A fitted model's guesses for real and hypothetical materials (not calculations):

[ML-r²SCAN] Ba₄Sr₅Mn₈ZrO₂₇ (space group R-3m): maximum local magnetic moment = 2.43 μB